Estimates, from a fitted model

Columns: ML-estimated lattice thermal conductivity [W/(m K)]; ML-estimated shear modulus [GPa]; ML-estimated Debye temperature [kelvin]
intermetallic YbMgAl 4.32, 31.4, 278
Ta0.86Co0.5Fe0.5As (tantalum cobalt iron arsenide) 4.43, 87, 337
Ba3SiS 0.83, 15.6, 192
TbInP2 (terbium indium phosphide) 5.7, 36.8, 307
Ag3SnAs7 0.92, 27.6, 227
CaAs2Ge2 3.87, 37.8, 303
intermetallic La4IrMg 1.00, 17.6, 165
ErGa9Ni3 2.52, 56, 352